These calculated values have been blurred a little, so none is exact

With approximate DFT-HSE06, we obtain for Cd on Ga's site next to Fe on Ga's site in wurtzite GaN in P63mc a pair binding energy for Fermi level in the middle of the gap (> 0 is attractive) of 0.26 eV.
Calculations on Si on Hf's site next to W on Hf's site in monoclinic HfO2 in P21/c with approximate DFT-HSE06 (remark: some electrons of Si_Hf–W_Hf(-3) may be the host's own) yield a transition level ε(3-/4-) measured from the VBM of 5.65 eV.